Surrogate-model predictions for possibly hypothetical materials

[ML-HSE06 on a learned potential's paths] VInCu₂S₄ in Ama2, no. 40, sulfur interstitial migration, path: the easiest: migration barrier = 0.70 eV
[ML-r²SCAN] amorphous 44.5B₂O₃-31.9ZrO₂-16K₂O-7.6Al₂O₃ (mol%) (remark: a learned potential made the glass): static k value = 7.38
[ML-r²SCAN] NiCoScP₂ in I4̄m2, no. 119: shear modulus = 98 GPa
[ML-r2SCAN+rVV10 with HSE06 band edges] rhombohedral RbLaS₂(101̄4)/orthorhombic GeSe(001) interface: barrier height for holes going from the film to the substrate = -1.43 eV
[ML-r²SCAN] Sr8Yb3Nb3VInO24 in P-1, at 300 K: lattice thermal conductivity κ_pure of isotopically pure material = 1.95 W m⁻¹ K⁻¹
[ML-r2SCAN with HSE06 band edges] Ge(SO3)2 in P21/c, Sb on Ge's site (remark: further charges may be stable): (1+/0) charge transition level above the VBM = 2.75 eV
[ML-r²SCAN] Pd₆CrZr₅Se₁₀ in I4̄m2, no. 119: shear modulus = 25.4 GPa
[ML-r²SCAN] RuO₂/SiGe(001) metal-semiconductor junction: interfacial energy σ = -3.71 J m-2
[ML-r²SCAN] crystalline MgNb on amorphous SiO2 (remark: a learned potential made the glass; this method failed a lab check): effective work function of the metal on the dielectric = 3.41 eV
[ML-GGA-PBEsol] Ru2AsP in P21/m: ρ(300 K) = 52 μΩ cm
[ML-r²SCAN] FeMoAs₂ in Pnma, no. 62, (102) facet: hydrogen adsorption energy calculated with the r²SCAN functional = -0.44 eV
[an ML model of a learned potential] a-Si₈As₁₁Te₄₁Se₄₀: density = 4.65 g/cc
[ML-r²SCAN] Sc₃CrTePd₁₅ in P3̄m1, no. 164: formation energy per atom = -0.58 eV/atom
[ML-r2SCAN, quasi-harmonic to first order] Cr₂Ca₃O₈ in C2/c, no. 15: average linear CTE at 300 K (r2SCAN) = 11.0 ppm/°C
[ML-r²SCAN] BiRbO₂ in R3̄m, no. 166, temperature: 300: directionally averaged lattice thermal conductivity κl at 300 K for a monoisotopic composition (Peierls–Boltzmann equation, r2SCAN) = 2.79 W m⁻¹ K⁻¹
[ML-r2SCAN+rVV10] amorphous Fe68La25B7 oxide (remark: a learned potential made the glass): density = 5.44 g/cc